Surrogate-model predictions

film of hexagonal Hf(10-10) on rhombohedral RhF<sub>3</sub>(01-12); surrogate r²SCAN+rVV10 (remark: this method failed a lab check: work of separation); work of separation: 4.61 J/m²
film of hexagonal C(0001) on tetragonal TiAlN<sub>2</sub>(001) [rock salt (100)]; surrogate r²SCAN+rVV10; work of separation: 0.71 J/m²
P6/mmm NbB2(11-20) on P21/c MoO2(010); surrogate r²SCAN+rVV10; work of separation: 2.32 J/m²
film of tetragonal Ba<sub>4</sub>As<sub>2</sub>O(110) on cubic NaF(100); surrogate r²SCAN+rVV10; work of separation: 0.26 J/m²
film of α-V<sub>3</sub>S(110) on tetragonal Ba<sub>2</sub>PbO<sub>4</sub>(001); surrogate r²SCAN+rVV10 (remark: this method failed a lab check: work of separation); work of separation: 2.82 J/m²
Ni(111) on CaF2(110) (fluorite structure); surrogate r²SCAN+rVV10 (remark: this method failed a lab check: a work of adhesion's change between two substrates); work of separation: 0.59 J/m²
film of rhombohedral Pt<sub>2</sub>Te<sub>3</sub>(0001) on bcc Nb(111); surrogate r²SCAN+rVV10; work of separation: 1.99 J/m²
I4/mcm W2B(101) on Pmn21 WTe2(001); surrogate r²SCAN+rVV10; work of separation: 1.47 J/m²
film of fcc Pb(100) on monoclinic LaNbO<sub>4</sub>(110); surrogate r²SCAN+rVV10 (remark: this method failed a lab check: work of separation); work of separation: 0.49 J/m²
film of C15 ScNi<sub>2</sub>(110) on L12 ThRh<sub>3</sub>(110); surrogate r²SCAN+rVV10; work of separation: 4.47 J/m²
film of bcc Mo(110) on rhombohedral AgScO<sub>2</sub>(11-20); surrogate r²SCAN+rVV10 (remark: this method failed a lab check: work of separation); work of separation: 2.24 J/m²
film of rutile IrO<sub>2</sub>(101) on tetragonal TiAl(101); surrogate r²SCAN+rVV10; work of separation: 5.22 J/m²
film of cubic YMg(110) on cubic Mg<sub>2</sub>Sn(110); surrogate r²SCAN+rVV10 (remark: this method failed a lab check: work of separation); work of separation: 1.65 J/m²
Pmmn RuB2(110) on Pnma Cr3C2(001); surrogate r²SCAN+rVV10; work of separation: 4.67 J/m²
P63/mmc Ta2GaC(0001) on Pnma Fe3C(110); surrogate r²SCAN+rVV10; work of separation: 4.81 J/m²
film of cubic RuAl(111) on trigonal PtSe<sub>2</sub>(0001); surrogate r²SCAN+rVV10; work of separation: 1.9 J/m²